Neural-network predictions

When a dilute Se solute in Ag (P63/mmc) is calculated with ML-DFT (r2SCAN), the solution energy referenced to the solute's elemental chemical potential is 0.10 eV.
We ran ML-DFT (r2SCAN) on the dilute limit of Ru doping in cubic Ir (Fm-3m, no. 225) and found that its solution energy referenced to the solute's elemental chemical potential is -0.16 eV.